Machine-learning estimates, not calculations

At the surrogate r2SCAN+rVV10 level, a KO (110) [Cmce]/Y6WO12 (01-12) [R-3] stack shows a work of separation per unit area of 1.26 J/m².